Approximate values from a learned model

[an ML model of a dielectric-dependent hybrid+SOC] β-AlGaO3–β-Al0.75In0.5Ga0.75O3 heterointerface on a (001) β-AlIn0.25Ga0.75O3 substrate (remark: this method failed a lab check): Ec(β-Al0.75In0.5Ga0.75O3) - Ec(β-AlGaO3) = -0.89 eV
[ML-r²SCAN] Cs3VSe4 [Pnma]: estimated Eg = 1.73 eV